Machine-learning estimates, not calculations

Task: estimate the ML-estimated r2SCAN+rVV10 result for Pm-3m ScPt3(100) with a Fm-3m Al(111) overlayer.
Answer: work of separation per unit area 4.7 J/m²

Task: estimate the ML-estimated r2SCAN+rVV10 result for P-3m1 Pr2O2S(01-11) with a Pm-3m YZn(100) overlayer (remark: this method failed a lab check: work of separation).
Answer: work of separation per unit area 1.4 J/m²

Task: estimate the ML-estimated r2SCAN+rVV10 result for Fm-3m Ag(110) on Fdd2 Au2O3(110) (remark: this method failed a lab check: work of separation).
Answer: work of separation per unit area 2.9 J/m²

Task: estimate the ML-estimated r2SCAN+rVV10 result for P63/mmc Nd(0001) with a P63/mcm Hf5Si3(10-10) overlayer.
Answer: work of separation per unit area 2.8 J/m²